Formula  Space group  System  Functional  Remark  Result
Mg3Mo3O24Sc6Ti2Y2  P-1  -  ML-r2SCAN+U  -  K0 179 GPa
Ba2LaMnTe5  Cmc21  -  ML-r2SCAN+rVV10  -  modulus of rigidity 13.0 GPa
SrMg2As2  P-3m1  interstitial Na, in the growth that favours it most  ML-r2SCAN+rVV10 with HSE06 band edges  further charges may be stable  defect formation energy at mid-gap 0.28 eV
AsCr2InO7  P21  (100) surface  ML-RPBE  -  RPBE adsorption energy of N 1.89 eV